At the ML-r²SCAN level, amorphous titanium silicon lanthanum yttrium oxide (Si/(Ti+Si+La+Y) = 0.13, La/(Ti+Si+La+Y) = 0.09, Y/(Ti+Si+La+Y) = 0.04) (remark: a learned potential made the glass) shows a ΔE_form of -2.96 eV/atom. According to ML-r²SCAN, a-AlGeScON (24.5 at.% Al, 14.7 at.% Ge, 1.6 at.% Sc, 40.2 at.% O and 18.9 at.% N) (remark: a learned potential made the glass) has a ΔE_form of -2.17 eV/atom. At the ML-r2SCAN+D3 level, a-As-Te-Ge-Se-Si (29 at.% Te, 12 at.% Ge, 10 at.% Se and 9 at.% Si, balance As) (remark: a learned potential made the glass) shows a ΔE_form of 0.04 eV/atom. According to ML-r2SCAN+D3, a-Se-As-Ge-Si (27 at.% As, 9 at.% Ge and 9 at.% Si, balance Se) (remark: a learned potential made the glass) has a ΔE_form of -0.14 eV/atom. At the ML-r²SCAN level, amorphous silicon tantalum lanthanum oxide (Ta/(Si+Ta+La) = 0.33, La/(Si+Ta+La) = 0.07) (remark: a learned potential made the glass) shows a ΔE_form of -2.98 eV/atom. At the ML-r²SCAN level, amorphous silicon strontium aluminum oxide (Sr/(Si+Sr+Al) = 0.16, Al/(Si+Sr+Al) = 0.12) (remark: a learned potential made the glass) shows a ΔE_form of -3.03 eV/atom. According to ML-r²SCAN, a-GeTaON (26.5 at.% Ge, 6.6 at.% Ta, 61.5 at.% O and 5.4 at.% N) (remark: a learned potential made the glass) has a ΔE_form of -2.16 eV/atom. At the ML-r²SCAN level, amorphous aluminum silicon scandium oxide (Si/(Al+Si+Sc) = 0.44, Sc/(Al+Si+Sc) = 0.07) (remark: a learned potential made the glass) shows a ΔE_form of -3.05 eV/atom. At the ML-r²SCAN level, amorphous yttrium scandium silicon titanium oxide (Sc/(Y+Sc+Si+Ti) = 0.33, Si/(Y+Sc+Si+Ti) = 0.25, Ti/(Y+Sc+Si+Ti) = 0.08) (remark: a learned potential made the glass) shows a ΔE_form of -3.47 eV/atom. According to ML-r2SCAN+D3, a-Te-Ge-Ga (39 at.% Ge and 10 at.% Ga, balance Te) (remark: a learned potential made the glass) has a ΔE_form of -0.01 eV/atom. At the ML-r²SCAN level, amorphous yttrium silicon tantalum oxide (Si/(Y+Si+Ta) = 0.39, Ta/(Y+Si+Ta) = 0.13) (remark: a learned potential made the glass) shows a ΔE_form of -3.35 eV/atom. At the ML-r2SCAN+D3 level, a-Se-Ge-Sb-Ga (31 at.% Ge, 19 at.% Sb and 9 at.% Ga, balance Se) (remark: a learned potential made the glass) shows a ΔE_form of -0.15 eV/atom. According to ML-r2SCAN+D3, a-S-Se-Ga-Al (23 at.% Se, 13 at.% Ga and 2 at.% Al, balance S) (remark: a learned potential made the glass) has a ΔE_form of -0.15 eV/atom. At the ML-r²SCAN level, a-TiSiYON (18.6 at.% Ti, 12.7 at.% Si, 3.1 at.% Y, 62.3 at.% O and 3.3 at.% N) (remark: a learned potential made the glass) shows a ΔE_form of -2.92 eV/atom. According to ML-r²SCAN, amorphous Si55Al39La6 oxynitride with 16% N (remark: a learned potential made the glass) has a ΔE_form of -2.70 eV/atom. At the ML-r2SCAN+D3 level, a-Se-Ge (26 at.% Ge, balance Se) (remark: a learned potential made the glass) shows a ΔE_form of -0.13 eV/atom. According to ML-r2SCAN+D3, a-Se-Sb-Ga (26 at.% Sb and 7 at.% Ga, balance Se) (remark: a learned potential made the glass) has a ΔE_form of -0.19 eV/atom. At the ML-r²SCAN level, a-SiAlScON (27.7 at.% Si, 4.6 at.% Al, 3.2 at.% Sc, 59.3 at.% O and 5.2 at.% N) (remark: a learned potential made the glass) shows a ΔE_form of -2.81 eV/atom. At the ML-r²SCAN level, amorphous Ge60Sr32Ta8 oxide (remark: a learned potential made the glass) shows a ΔE_form of -2.52 eV/atom. According to ML-r²SCAN, amorphous Si52Ti48 oxynitride with 33% N (remark: a learned potential made the glass) has a ΔE_form of -2.26 eV/atom. At the ML-r2SCAN+D3 level, a-Te-Sb-Ge-As (34 at.% Sb, 11 at.% Ge and 2 at.% As, balance Te) (remark: a learned potential made the glass) shows a ΔE_form of 0.03 eV/atom. According to ML-r2SCAN+D3, a-S-Sb-Te (31 at.% Sb and 20 at.% Te, balance S) (remark: a learned potential made the glass) has a ΔE_form of -0.10 eV/atom. At the ML-r2SCAN+D3 level, a-Se-Ge-Si (19 at.% Ge and 10 at.% Si, balance Se) (remark: a learned potential made the glass) shows a ΔE_form of -0.22 eV/atom. At the ML-r²SCAN level, a-MgSiTaON (27.2 at.% Mg, 14.3 at.% Si, 3.1 at.% Ta, 38.7 at.% O and 16.6 at.% N) (remark: a learned potential made the glass) shows a ΔE_form of -2.32 eV/atom.